The following values are all machine-learning estimates of the named functional's results, rather than calculations or measurements. Some random noise has been added.

The relaxed work of separation (impurity left on the energetically preferred surface) that ML-r2SCAN+rVV10 assigns to the Pd(001)/Pd-terminated PdCoO2(0001) (delafossite structure) interface with 8.5 N atoms per square nanometre (remark: this method has passed no lab check, and failed one on pairs that react) is 2.7 J m-2.
The entry for the Au(111)/BaO(001) (rock salt structure) interface with F at a coverage of 1/2 ML (remark: this method failed a lab check: a work of adhesion's change between two substrates) records the ML-r2SCAN+rVV10 work of separation (relaxed, with the impurity staying on whichever surface gives the lower energy) as 0.88 J m-2.
In ML-r2SCAN+rVV10, the impurity-modified work of separation associated with a layer of Sb(0001) on a substrate of B-terminated ZrB2(0001) (aluminium diboride structure) with Mg impurities at 6.7e14 cm⁻² sandwiched between them (remark: this method has passed no lab check, and failed one on pairs that react) is 1.7 J m-2.
Based on ML-r2SCAN+rVV10, the impurity-modified work of separation for a layer of Al(111) on a substrate of B-terminated TaB2(0001) (aluminium diboride structure) with F at 1.7 atoms per nm² sandwiched between them (remark: this method has passed no lab check, and failed one on pairs that react) is estimated at 2.0 J m-2.
Entry for In(101) bonded to TiO2-terminated SrTiO3(001) (cubic perovskite structure) with 9.2 atoms/nm² of F in between (remark: not checked against measurements): ML-r2SCAN meta-GGA interfacial work of separation = about 1.2 J m-2.
If you need the relaxed work of separation (cost per unit area of detaching the film, with the impurity on the more favourable face) for Ag(001) deposited over 7.0 atoms of Cl per square nanometre on HfO2(210) (polar orthorhombic hafnia structure) (remark: this method failed a lab check: a work of adhesion's change between two substrates), ML-r2SCAN+rVV10 gives about 0.76 J m-2.
The ML-r2SCAN+rVV10 functional places the work of separation for Ir(001) in contact with Na2O(111) (antifluorite structure) across an interface containing an amount of F equivalent to 3/4 ML (remark: this method failed a lab check: a work of adhesion's change between two substrates) at about 1.8 J m-2.
Within the ML-r2SCAN+rVV10 approximation, the relaxed separation work for the interface between In(101) and Ta-terminated TaB2(0001) (aluminium diboride structure) containing 1.12 ML of H (remark: this method has passed no lab check, and failed one on pairs that react) takes the value 1.0 J m-2.
For the relaxed separation work for the W(110)/TaN(110) (rock salt structure) stack with Cr at a coverage of 1/2 ML between the layers (remark: this method has passed no lab check, and failed one on pairs that react), the ML-r2SCAN+rVV10 value is 5.9 J m-2.
For TaN(10-11) (ε-TaN structure) coated with Sn(100), with Mn impurities at 1.4e15 cm⁻² at the boundary (remark: this method has passed no lab check, and failed one on pairs that react), the ML-r2SCAN+rVV10 relaxed separation work (lower of the values for leaving the impurity on the film or on the substrate) is 3.64 J m-2.
For an overlayer of Pd(111) on Ta2C(01-12) (anti-CdI2 structure) with 5.5 P atoms per square nanometre at the buried interface (remark: not checked against measurements), the ML-r2SCAN meta-GGA relaxed work of separation (cost per unit area of detaching the film, with the impurity on the more favourable face) is 3.3 J m-2.
The predicted work of separation (relaxed, with the impurity staying on whichever surface gives the lower energy) for a film of Bi(0001) on Al-terminated Nb2AlC(0001) (211 MAX structure) with Cl at 1.86 monolayer coverage at the interface (remark: this method has passed no lab check, and failed one on pairs that react), using ML-r2SCAN+rVV10, is about 0.4 J m-2.
With exchange and correlation described by ML-r2SCAN meta-GGA, the relaxed work of adhesion for the Zn(0001)/NbB(111) (CrB structure) junction incorporating B at 1/3 monolayer coverage (remark: not checked against measurements) is about 1.99 J m-2.
For the relaxed separation energy per unit area of Au(111) on TiSi(001) (FeB structure) with 8.5 atoms/nm² of Cr trapped beneath the film (remark: not checked against measurements), ML-r2SCAN meta-GGA yields 3.1 J m-2.
